- Zn3InCoCuPt6 in Pm: ML-DFT-r2SCAN ρ0λ product 14.3 ×10⁻¹⁶ Ω m²
- Ni-Rh-Cu compound Ni2RhCu in P4/mmm: ML-DFT-r2SCAN ρ0λ product 7.5 ×10⁻¹⁶ Ω m²
- Sr-La-Ce-Ag compound SrLa2CeAg in P4mm: ML-DFT-r2SCAN ρ0λ product 26.8 ×10⁻¹⁶ Ω m²
- Ca-Ag-Ga compound Ca6AgGa5 in P-1: ML-DFT-r2SCAN ρ0λ product 24.6 ×10⁻¹⁶ Ω m²